Surrogate-model predictions

* nickel monoboride (110)/silicon (100): ML-estimated r²SCAN+rVV10 (remark: this method failed a lab check: work of separation) W_sep 3.43 J/m^2
* C2/m Ni3Sn4(100) on R-3m NaErS2(10-14): ML-estimated r²SCAN+rVV10 (remark: this method failed a lab check: work of separation) W_sep 1.25 J/m^2
* trigonal germanium dioxide (01-11)/barium sulfide (100): ML-estimated r²SCAN+rVV10 W_sep 1.31 J/m^2
* F-43m CdS(100) on Cmme Pb2OClF(010): ML-estimated r²SCAN+rVV10 W_sep 1.17 J/m^2
* Y5Ge3 (0001)/lithium phosphide (10-10): ML-estimated r²SCAN+rVV10 (remark: this method failed a lab check: work of separation) W_sep 1.52 J/m^2
* Ba3SnO (111)/zinc selenide (111)B: ML-estimated r²SCAN+rVV10 (remark: this method failed a lab check: work of separation) W_sep 1.76 J/m^2
* Fd-3m Pd13Te3(100) on Pm-3m BaSnO3(100): ML-estimated r²SCAN+rVV10 (remark: this method failed a lab check: work of separation) W_sep 1.57 J/m^2
* gold (100)/hexagonal niobium nitride (10-11): ML-estimated r²SCAN+rVV10 W_sep 3.32 J/m^2
* Co2Al9 (011)/thulium (0001): ML-estimated r²SCAN+rVV10 W_sep 3.16 J/m^2
* gallium phosphide (111)B/silicon (111): ML-estimated r²SCAN+rVV10 W_sep 2.32 J/m^2
* Rh(111) on NiGe(111) (MnP structure): ML-estimated r²SCAN+rVV10 (remark: this method has passed no lab check, and failed one on pairs that react) W_sep 3.91 J/m^2
* palladium monosilicide (101)/calcium orthostannate (010): ML-estimated r²SCAN+rVV10 (remark: this method failed a lab check: work of separation) W_sep 1.54 J/m^2